Estimates from a network trained on simulations:

When the Ag1 Rh1 Se2(0001) surface (space group No. 166) is calculated with ML-BEEF-vdW, on RPBE's structures, the adsorption energy ΔE<sub>ads</sub> of OH calculated with the BEEF-vdW functional is 0.6 eV.
When BaGe<sub>6</sub> in contact with Si (110), with Se segregation is calculated with ML-r²SCAN with HSE06 band edges (remark: this method failed a lab check), the barrier height Φ<sub>Bn</sub> is 0.6 eV.
When B11 Nb11 O48 Ti2 (space group No. 5) is calculated with ML-G0W0 with spin-orbit coupling, the predicted band gap E<sub>g</sub> is 4.5 eV.
We ran ML-r²SCAN+rVV10 on Pb (111) bonded to OsB<sub>2</sub> (210) (ruthenium diboride type) (remark: this method failed a lab check) and found that its interface separation energy is 1.6 J m-2.
We ran ML-r²SCAN with HSE06 band edges on fluorine incorporated on the tellurium sublattice in Be1 Cd1 Te4 Zn2 (space group No. 31) (growth conditions giving the lowest defect formation energy) (remark: further charges may be stable) and found that its defect formation enthalpy with the Fermi energy at midgap is 2.2 eV.
When K2Mn(OH)6 (space group R-3) is calculated with ML-r²SCAN+U, the predicted band gap E<sub>g</sub> is 3.1 eV.
We ran ML-r²SCAN on Au3 In1 Zr4 (space group No. 123) and found that its shear modulus is 42 GPa.
We ran ML-RPBE on the (11-21) surface of Li4Co2B3Pd6Ru3 (space group P3m1) and found that its ΔE_O (RPBE) is -0.7 eV.